Note: every value here is a machine-learned estimate of the named method's result; none was calculated or measured. Some random noise has been added.

Note that the ML-estimated HSE06 stepwise interstitial binding energy for the N_i defect attached to a vacant site bordered by one Se in substitutional positions in Si (remark: all defects neutral) is 4.49 eV.
System: diamond-cubic Ge (Fd-3m) containing silver at an interstitial site attached to the SbV cluster; functional: ML-estimated HSE06; sequential binding energy (energy with which the preformed neutral cluster holds one further neutral interstitial): about 3.2 eV.
Note that the ML-estimated HSE06 complex binding energy (neutral defects, energy released on pairing) for interstitial S next to interstitial Ti in diamond-cubic Ge (Fd-3m) is 1.5 eV.
Result for the defect in diamond cubic Si (Fd-3m, #227) made by adding a single sulfur interstitial to the SnV cluster, ML-estimated HSE06 level, sequential binding energy (energy with which the preformed neutral cluster holds one further neutral interstitial): 4.4 eV.
At the ML-estimated HSE06 level, the sequential binding energy (energy with which the preformed neutral cluster holds one further neutral interstitial) for an interstitial cobalt atom trapped by a vacancy whose nearest neighbours include one Ga in diamond cubic Si is 3.74 eV.
With ML-estimated HSE06, the Eb (neutral defects, positive if bound) for the complex formed by a substitutional selenium impurity and a substitutional titanium impurity in Si is about 2.0 eV.
System: the Na-O pair (Na_i–O_Si) in silicon; functional: ML-estimated HSE06; binding energy (positive if they attract) (between neutral defects): 2.12 eV.
The ML-estimated HSE06 functional places the E_bind for neutral pair from neutral constituents (energy released on pairing) for the complex formed by an Ag substitutional on Si and a Sb substitutional on Ge in zinc blende SiGe (F-43m, long-range-ordered alloy) at 1.1 eV.
At the ML-estimated HSE06 level, the E$_{b}$ (positive = bound) for neutral defects for the Se–W complex ($\mathrm{Se_{Si}}$–$\mathrm{W_{Si}}$) in zinc blende SiGe (ordered alloy) is 1.48 eV.
Method: ML-estimated HSE06; property: neutral-interstitial binding energy; structure: an extra hafnium atom between lattice sites bound to a cluster of one Al substituted next to a vacancy in Si; value: about 2.6 eV.
